# Properties predicted by machine learning for possibly hypothetical materials (not simulated directly)

PbIn2O4(100) [Pnma] with a cubic TmAu(100) overlayer by ML-r²SCAN+rVV10 with HSE06 band edges (remark: this method failed a lab check; 4f levels left out) => electron barrier 0.20 eV
tetragonal CuGaSe2(110) with a cubic PrCd(110) overlayer by ML-r²SCAN+rVV10 with HSE06 band edges (remark: this method failed a lab check; 4f levels left out) => electron barrier 0.24 eV